Rough figures, taken from calculations and perturbed at random

According to approximate HSE06, the (H$_{i}$–Sr$_{Zr}$) defect complex in m-zirconia (remark: the host may rearrange around Sr_Zr–H_i(+1); the host may rearrange around Sr_Zr(0)) has a binding energy of the complex (energy released on pairing) for (Sr$_{Zr}$–H$_{i}$)[+1] formed from Sr$_{Zr}$[0] + H$_{i}$[+1] of 0.09 eV.
At the approximate HSE06 level, the (Zn$_{Al}$–Mg$_{Al}$) defect complex in 2H-aluminum nitride shows a binding energy of the complex (energy released on pairing) for (Mg$_{Al}$–Zn$_{Al}$)[−2] formed from Mg$_{Al}$[−1] + Zn$_{Al}$[−1] of -0.82 eV.
At the approximate HSE06 level, the (v$_{B}$–O$_{N}$) defect complex in h-boron nitride (remark: v_B(-3) may not be converged; v_B can rearrange into a lower defect) shows a binding energy of the complex (energy released on pairing) for n-type limit, E$_{F}$ = E$_{c}$ of 5.18 eV.
At the approximate HSE06 level, the (v$_{Si}$–Al$_{Si}$) defect complex in 3C-silicon carbide (remark: Al_Si–v_Si(0) can rearrange into a lower defect; Al_Si–v_Si can rearrange into a lower defect; Al_Si(0) may not be converged; v_Si can rearrange into a lower defect) shows a binding energy of the complex (energy released on pairing) for (Al$_{Si}$–v$_{Si}$)[0] formed from Al$_{Si}$[0] + v$_{Si}$[0] of 0.2 eV.
According to approximate HSE06, C on N's site next to a vacancy of O in Si2N2O (Cmc21) has a binding energy of the complex (energy released on pairing) for (C$_{N}$–v$_{O}$)[+1] formed from C$_{N}$[0] + v$_{O}$[+1] of 1.15 eV.
At the approximate HSE06 level, the (v$_{Ga}$–Mg$_{Ga}$) defect complex in β-gallium oxide (C2/m, no. 12) (remark: Mg_Ga–v_Ga(-3) may not be converged; Mg_Ga–v_Ga can rearrange into a lower defect; the host may rearrange around v_Ga(-2); v_Ga can rearrange into a lower defect) shows a binding energy of the complex (energy released on pairing) for (Mg$_{Ga}$–v$_{Ga}$)[−3] formed from Mg$_{Ga}$[−1] + v$_{Ga}$[−2] of -0.04 eV.
According to approximate HSE06, Zr on Hf's site next to a vacancy of O in monoclinic HfO2 (P21/c) has a binding energy of the complex (energy released on pairing) for (Zr$_{Hf}$–v$_{O}$)[+2] formed from Zr$_{Hf}$[0] + v$_{O}$[+2] of 0.18 eV.
At the approximate HSE06 level, the (S$_{P}$–S$_{P}$) defect complex in zincblende gallium phosphide (F$\bar{4}$3m, no. 216) (remark: the host may rearrange around S_P–S_P(0)) shows a binding energy of the complex (energy released on pairing) for neutral pair from neutral constituents of 1.53 eV.
At the approximate HSE06 level, the (H$_{i}$–Mg$_{Al}$) defect complex in alpha-alumina (R$\bar{3}$c, no. 167) shows a binding energy of the complex (energy released on pairing) for (Mg$_{Al}$–H$_{i}$)[−2] formed from Mg$_{Al}$[−1] + H$_{i}$[−1] of -0.37 eV.
At the approximate HSE06 level, C on Si's site next to S on O's site in alpha-quartz SiO2 (P3221) (remark: C_Si–S_O can rearrange into a lower defect) shows a binding energy of the complex (energy released on pairing) for neutral pair from neutral constituents of 1.18 eV.
According to approximate HSE06, the (v$_{N}$–Si$_{N}$) defect complex in beta-silicon nitride has a binding energy of the complex (energy released on pairing) for (Si$_{N}$–v$_{N}$)[+3] formed from Si$_{N}$[+2] + v$_{N}$[+1] of 0.02 eV.
At the approximate HSE06 level, the (O$_{C}$–Ge$_{C}$) defect complex in carbon (Fd$\bar{3}$m, no. 227) shows a binding energy of the complex (energy released on pairing) for (Ge$_{C}$–O$_{C}$)[+2] formed from Ge$_{C}$[0] + O$_{C}$[+2] of 2.26 eV.
At the approximate HSE06 level, the (B$_{Ga}$–B$_{Ga}$) defect complex in wurtzite gallium nitride (P6$_{3}$mc, no. 186) shows a binding energy of the complex (energy released on pairing) for (B$_{Ga}$–B$_{Ga}$)[0] formed from B$_{Ga}$[0] + B$_{Ga}$[0] of -0.02 eV.
According to approximate HSE06, the (Y$_{Ge}$–Al$_{Ge}$) defect complex in quartz-type germanium dioxide (remark: Al_Ge–Y_Ge can rearrange into a lower defect; Y_Ge can rearrange into a lower defect) has a binding energy of the complex (energy released on pairing) for neutral pair from neutral constituents of 1.73 eV.
According to approximate HSE06, the (Li$_{i}$–v$_{Si}$) defect complex in diamond cubic silicon (Fd$\bar{3}$m, no. 227) (remark: the atom fills the vacancy) has a binding energy of the complex (energy released on pairing) for (v$_{Si}$–Li$_{i}$)[0] formed from v$_{Si}$[−1] + Li$_{i}$[+1] of 0.93 eV.
According to approximate HSE06, the (v$_{In}$–Zn$_{In}$) defect complex in zincblende indium phosphide (remark: Zn_In–v_In can rearrange into a lower defect; v_In can rearrange into a lower defect) has a binding energy of the complex (energy released on pairing) for (Zn$_{In}$–v$_{In}$)[−3] formed from Zn$_{In}$[−1] + v$_{In}$[−2] of -0.29 eV.